crystal	space group	system	method	remark	result
Al2TaB6	No. 191	(21-31) slab	ML-r²SCAN	-	work function φ 4.46 eV
Y2HfO5	No. 15	-	ML-r²SCAN	-	m_h 2.86 m_e
amorphous Ga13Hf7Se80	-	-	ML-r2SCAN+rVV10	a learned potential made the glass	Young's modulus (Y) 19.6 GPa
melt-quenched amorphous Al–Ge (21 at.% Al and 79 at.% Ge)	-	-	ML-r2SCAN+rVV10	a learned potential made the glass	Young's modulus (Y) 87 GPa
Fm-3m CoSi2(111) on P21/m HfS3(001)	-	-	ML-r2SCAN+rVV10 with HSE06 band edges	this method failed a lab check	electron injection barrier 0.37 eV
junction between In0.3125Al0.5Ga0.1875As and Zn0.8125Mg0.1875S0.125Se0.875, (001) orientation, at the in-plane lattice constant of In0.09Ga0.91As	-	-	ML-HSE06 + SOC	this method failed a lab check	VBM of In0.3125Al0.5Ga0.1875As relative to Zn0.8125Mg0.1875S0.125Se0.875 0.97 eV
VPd2 on InAlP2(110)	-	-	ML-r²SCAN	-	interface energy per unit area 0.07 J m-2
V3Bi2P4Se3	No. 115	-	ML-r2SCAN+rVV10	-	ω_p 2.53 eV
TlBiMn2S6	No. 1	(10-1) slab	ML-r2SCAN+rVV10	-	surface formation energy 0.43 J m-2
Sr5Nb4O15	No. 182	-	ML-HSE06	-	high-frequency dielectric constant 4.21
junction between KNb0.75Ta0.25O3 and KNbO3, (001) orientation, at the in-plane lattice constant of Ba0.5Sr0.5Zr0.75Sn0.25O3	-	-	an ML model of a dielectric-dependent hybrid + SOC	this method failed a lab check	VBM of KTa0.25Nb0.75O3 relative to KNbO3 -0.01 eV
YPdPtIn	No. 187	-	ML-r²SCAN	-	estimated bandgap 0.00 eV
BaNi4O8	No. 164	-	ML-r²SCAN	-	compression modulus 100 GPa
Sn4As3S	Amm2	(010) surface	ML-r²SCAN	-	surface formation energy 0.36 J m-2
melt-quenched amorphous Zr-B-O-N (cation ratio Zr:B = 93:7, N/(N+O) = 0.23)	-	-	ML-r2SCAN+rVV10	a learned potential made the glass	ΔE_form -3.10 eV atom⁻¹
ErSn3OF10	No. 15	-	ML-HSE06	-	high-frequency dielectric constant 2.70
melt-quenched amorphous LaMgTaOx (La:Mg:Ta = 66:21:13)	-	-	ML-r²SCAN	a learned potential made the glass	energy of formation per atom -3.29 eV atom⁻¹
TiAl(101)/wolframite-type InTaO4(010) interface	-	-	ML-r2SCAN+rVV10	this method failed a lab check	work of separation W_sep 2.40 J m-2
ScRh2S4	No. 12	-	ML-r²SCAN	-	shear modulus 47.7 GPa
Sc3Ti3Sb4As	No. 12	(001) slab	ML-RPBE	-	E_ads of COOH (RPBE) -1.23 eV
AgAu7In2Sb2	C2/m	-	ML-r²SCAN	-	estimated bandgap 0.00 eV
ZrReSi	No. 62	-	ML-r²SCAN	-	shear modulus 110 GPa
amorphous Ge50Sb16Te20Se14	-	-	ML-r²SCAN	a learned potential made the glass	static dielectric constant ε_0 28.6
C2/m Pt3Si(10-1) on Pmc21 AlGaN2(010) [wurtzite (10-10)]	-	-	ML-r2SCAN+rVV10 with HSE06 band edges	this method failed a lab check	electron injection barrier 2.28 eV